## Ge3H2F3N3S in P2_1/c, No. 14
ML-r²SCAN+rVV10 results
mdh*: 7 m_e

## beta-Cs2I4O11
ML-r²SCAN results
mdh*: 4 m_e

## N12H12F4O8Hg in P-1, No. 2
ML-r²SCAN+rVV10 results
mdh*: 11 m_e

## Si16O31 in P312, No. 149
ML-r²SCAN+rVV10 results
mdh*: 11 m_e

## Cs2NpI4O2 in C2/m, No. 12
ML-r²SCAN+rVV10 results
mdh*: 2.6 m_e

## Cs2AgFe3F12 in R-3m
ML-r²SCAN+U results
mdh*: 13 m_e

## ScBi3B4Te12 in Cc, No. 9
ML-r²SCAN+rVV10 results
mdh*: 1.1 m_e

## SrBiAgSe2S in Cmcm, No. 63
ML-r²SCAN results
mdh*: 2.2 m_e

## C8H19LiF2N2 in P21
ML-r²SCAN+rVV10 results
mdh*: 12 m_e

## MgBeSe2 in Pmn21
ML-r²SCAN+rVV10 results
mdh*: 1.5 m_e

## Na2ZnScF7 in Imm2, No. 44
ML-r²SCAN results
mdh*: 5 m_e

## Ca3ZnO4 in I-43m, No. 217
ML-r²SCAN results
mdh*: 10 m_e